Estimated by a model fitted to DFT

| formula | theory | remark | ideal work of separation [J/m^2] |
|---|---|---|---|
| Zr(0001) (P6_3/mmc) grown on GeTe(11-20) (R3m) | surrogate r2SCAN+rVV10 | this method failed a lab check: work of separation | 2.6 |
| ThSe(100) (Fm-3m) grown on Ni3Si(100) (Pm-3m) | surrogate r2SCAN+rVV10 | - | 3 |
| P6/mmm NbAu2(10-11) on Cmc21 SrBi2Ta2O9(110) | surrogate r2SCAN+rVV10 | this method failed a lab check: work of separation | 1.6 |
| CuAu(110) (P4/mmm) grown on ZrB2(11-20) (P6/mmm) | surrogate r2SCAN+rVV10 | - | 3.3 |
| V(110) (Im-3m) grown on AgLaOS(001) (P4/nmm) | surrogate r2SCAN+rVV10 | this method failed a lab check: work of separation | 2.6 |
| Cu(111) (Fm-3m) grown on YSi(111) (Cmcm) | surrogate r2SCAN+rVV10 | - | 2.5 |
| P63/mmc La(0001) on P-3m1 PtSe2(0001) | surrogate r2SCAN+rVV10 | - | 2.1 |
| PdTe(10-11) (P6_3/mmc) grown on Co2MnGa(111) (Fm-3m) | surrogate r2SCAN+rVV10 | - | 2.8 |